Estimates for ideal, clean interfaces

Task: estimate the surrogate r2SCAN+rVV10 result for tetragonal TaP(001) grown on cubic Fe4N(110).
Answer: work of separation 4.23 J/m²

Q: What does surrogate r2SCAN+rVV10 give for cubic Yb(100) grown on cubic Laves phase YPt2(110)?
A: The work of separation is 3.09 J/m².

Task: estimate the surrogate r2SCAN+rVV10 result for I-42d ZnGeP2(110) on I4/m Ga2Te5(101).
Answer: work of separation 1.04 J/m²

Q: What does surrogate r2SCAN+rVV10 give for tetragonal VNi3(101) grown on cubic GaP(111)B (remark: this method failed a lab check: work of separation)?
A: The work of separation is 3.61 J/m².

Task: estimate the surrogate r2SCAN+rVV10 result for Fd-3m PrPt2(110) on R-3m NaLuS2(10-14) (remark: this method failed a lab check: work of separation).
Answer: work of separation 1.24 J/m²

Q: What does surrogate r2SCAN+rVV10 give for P63/mmc NiAs(10-11) on P-31m BaSb2O6(11-20) (remark: this method failed a lab check: work of separation)?
A: The work of separation is 1.16 J/m².

Q: What does surrogate r2SCAN+rVV10 give for Pnma PtSi(101) on P21/m HfSe3(001) (remark: this method failed a lab check: work of separation)?
A: The work of separation is 0.86 J/m².

Task: estimate the surrogate r2SCAN+rVV10 result for orthorhombic Cu3Sn(100) grown on rhombohedral CuAlO2(11-20) (remark: this method failed a lab check: work of separation).
Answer: work of separation 1.07 J/m²